Machine-learning estimates for known or invented materials:

formula, space group, case, functional, remark, result
defect chalcopyrite ZnAl2Se4(001) covered by cubic TmAu(100), -, -, ML-r²SCAN+rVV10 with HSE06 band edges, this method failed a lab check; 4f levels left out, electron Schottky barrier 1.01 eV
Ta2PdTe6 homobilayer, -, -, ML-r²SCAN+rVV10, this method failed a lab check, energy per unit area required to separate the layers 0.352 J m-2
Mg2GaO5B, C2/c, point defect N_O, ML-r²SCAN with HSE06 band edges, further charges may be stable, charge-state transition level (0/-) referenced to the VBM 2.61 eV
InxAl1−xP (x = 0.3125)/CdS1−xSex (x = 0.3125) on AlAs0.8125Sb0.1875(001), -, -, ML-HSE06 + SOC, this method failed a lab check, valence band offset Ev(first layer) − Ev(second layer) 0.48 eV
amorphous Al0.59Si0.41O0.89N0.54, -, -, ML-r²SCAN+rVV10, a learned potential made the glass, formation energy E_f -2.33 eV/atom
AgVAs2Se6, P2/c, "neutral Ag vacancy, Ag-rich", ML-r²SCAN+rVV10, -, ΔEf 0.66 eV
"amorphous Nb2O5–SiO2–HfO2 (22 mol% Nb2O5, 43.9 mol% SiO2, 34.1 mol% HfO2)", -, -, ML-r²SCAN with HSE06's shift, a learned potential made the glass; this method failed a lab check, predicted Tauc optical gap 4.53 eV
Pr2O3, C2/m, -, ML-r2SCAN meta-GGA, -, elastic shear modulus 52 GPa
cubic LaS(100) on rhombohedral Ge4As2Te7(0001), -, -, ML-r²SCAN+rVV10, this method failed a lab check, work per unit area to separate the interface into two free surfaces 0.96 J m-2
Tl3TaSe4, I-43m, "Tl migration by the interstitial mechanism, charge: 1, path: the easiest", ML-HSE06 on a learned potential's paths, -, diffusion barrier 0.04 eV
ML GaSe contacted by Pd(100), -, -, ML-r²SCAN+rVV10 with HSE06 band edges, this method failed a lab check, electron Schottky barrier 1.20 eV
(01-12) AuSbAs2 surface, R3m, -, ML-RPBE, -, *CO adsorption energy ΔE from RPBE -0.07 eV